Please note that all values here are machine-learned estimates of the indicated method's results, not actual calculations or measurements. Some random noise has been added.

For a system consisting of Pd on Ga's site next to Sb on N's site in wurtzite GaN (P63mc), the ML-HSE06 binding energy of the complex (positive means attraction) for neutral pair from neutral constituents is 2.7 eV.
Turning to a nearest-neighbor V_In–Te_As pair in CuAu-I ordered As2GaIn (P-4m2, compositionally ordered alloy), the ML-HSE06 complex binding energy (neutral defects, positive means attraction) amounts to 1.4 eV.
The value we adopt for the ML-HSE06 binding energy (positive if they attract) (between neutral defects) of Sr on Zr's site next to interstitial Ti in ZrSiO4 (I41/amd) is 7.6 eV.
The binding energy E<sub>b</sub> for neutral pair from neutral constituents (positive = bound) for a Fe<sub>i</sub>-Br<sub>O</sub> pair in wurtzite BeO (P6<sub>3</sub>mc), according to ML-HSE06, is -0.68 eV.
Based on ML-HSE06, the binding energy E_b for neutral pair from neutral constituents (energy cost of separating the pair) for the Bi_C–Cuᵢ complex in 3C-SiC (F-43m) is estimated at -0.38 eV.
ML-HSE06 puts the association energy (positive = bound) for neutral defects for Ni on C's site next to interstitial F in C (Fd-3m) at 2.49 eV.
For the binding energy for neutral pair from neutral constituents (> 0 is attractive) for Mo on Sn's site next to interstitial Cl in rutile SnO2 (P42/mnm), the ML-HSE06 value is about 1.54 eV.
In the ML-HSE06 description of a Cl–Bi defect pair (Cl_{O}–Bi_{O}) in ZnO, the binding energy (positive if they attract) (between neutral defects) is about 1.0 eV.
When the Li–Sb complex (Li_i–Sb_N) in 2H-aluminium nitride is treated with ML-HSE06, the binding energy E_b for neutral pair from neutral constituents (positive = bound) is 0.3 eV.
For reference, the ML-HSE06 E_bind (isolated defects minus complex) for neutral pair from neutral constituents for As on Zr's site next to interstitial Hf in HfZrO4 (Pc, an ordered alloy) is about 3.74 eV.
We consider the Fe_{Sn}–Hf_{i} center in α-tin monoxide, for which the ML-HSE06 association energy (isolated defects minus complex) for neutral defects is about 1.2 eV.
The ML-HSE06 number for the association energy (> 0 is attractive) for neutral pair from neutral constituents of a defect pair of chlorine incorporated on the oxygen sublattice and a vanadium interstitial defect in ceria (CeO2) (Fm-3m, No. 225) is -0.02 eV.
In this work, the association energy (positive if bound) for neutral pair from neutral constituents for the Cr-As pair (Cr_Cd–As_Te) in cadmium telluride at the ML-HSE06 level is about 1.39 eV.
ML-HSE06 binding energy (positive if they attract) (between neutral defects) for the complex formed by a C interstitial defect and Ge-site Ga in rutile GeO2: 2.1 eV.
The ML-HSE06 number for the binding energy (positive if they attract) (between neutral defects) of the iron–chlorine complex (Fe_i–Cl_i) in α-quartz GeO2 (P3_121) is 4.66 eV.
